Estimated by a model fitted to DFT

Fd-3m ZrW2(100) on Pm-3m TiIr3(110) by ML-predicted r2SCAN+rVV10 -> work of separation 6 J/m²
Fddd TiSi2(111) on I4/mcm Ta5Ge3(110) by ML-predicted r2SCAN+rVV10 -> work of separation 3.81 J/m²